compound	theory	energy per unit interface area [J/m²]
Si(111) covered by Zr₂Rh	ML-DFT (r2SCAN)	-0.66
Si(111) covered by ScCo	ML-DFT (r2SCAN)	-0.22